ML estimates for materials that may not exist.

[ML-r²SCAN] Ru2ZrCa (P-62m): magnetic moment = 0.001 μ_B/atom